Surrogate-model predictions

Task: estimate the ML-estimated r2SCAN+rVV10 result for P63mc Ru7B3(10-10) on Pmmn Cu3Al(100).
Answer: work per unit area to separate the interface into two free surfaces 3.9 J/m2

Task: estimate the ML-estimated r2SCAN+rVV10 result for rutile IrO2 (110)/tetragonal RbAlF4 (001) (remark: this method failed a lab check: work of separation).
Answer: work per unit area to separate the interface into two free surfaces 0.2 J/m2

Q: What does ML-estimated r2SCAN+rVV10 give for cubic SrF2 (110)/ferroelectric orthorhombic HfO2 (110)?
A: The work per unit area to separate the interface into two free surfaces is 1.3 J/m2.

Task: estimate the ML-estimated r2SCAN+rVV10 result for bcc Cs (110)/hexagonal NiAs (10-10).
Answer: work per unit area to separate the interface into two free surfaces 1.1 J/m2

Task: estimate the ML-estimated r2SCAN+rVV10 result for Fm-3m CoSi2(111) on P-3m1 CaMg2Bi2(0001) (remark: this method failed a lab check: work of separation).
Answer: work per unit area to separate the interface into two free surfaces 1.3 J/m2

Q: What does ML-estimated r2SCAN+rVV10 give for rhombohedral Ni3Se2 (10-11)/bcc Nb (110)?
A: The work per unit area to separate the interface into two free surfaces is 3.1 J/m2.

Task: estimate the ML-estimated r2SCAN+rVV10 result for Cmc21 Si2N2O(110) on Pcca BiGaO3(100).
Answer: work per unit area to separate the interface into two free surfaces 2.5 J/m2

Task: estimate the ML-estimated r2SCAN+rVV10 result for Pm-3m Sc3InN(110) on P42/ncm AuI(001) (remark: this method failed a lab check: work of separation).
Answer: work per unit area to separate the interface into two free surfaces 1.9 J/m2

Q: What does ML-estimated r2SCAN+rVV10 give for trigonal Sc2C (0001)/cubic CuBr (110) (remark: this method failed a lab check: work of separation)?
A: The work per unit area to separate the interface into two free surfaces is 2.2 J/m2.

Q: What does ML-estimated r2SCAN+rVV10 give for orthorhombic PtGe2 (101)/orthorhombic Ca3GeO (121) (remark: this method failed a lab check: work of separation)?
A: The work per unit area to separate the interface into two free surfaces is 1.5 J/m2.

Q: What does ML-estimated r2SCAN+rVV10 give for tetragonal HfH2 (101)/trigonal Cs2PtC2 (10-10) (remark: this method failed a lab check: work of separation)?
A: The work per unit area to separate the interface into two free surfaces is 0.3 J/m2.

Task: estimate the ML-estimated r2SCAN+rVV10 result for orthorhombic Ag3Sn (001)/trigonal MgI2 (0001) (remark: this method failed a lab check: work of separation).
Answer: work per unit area to separate the interface into two free surfaces 0.3 J/m2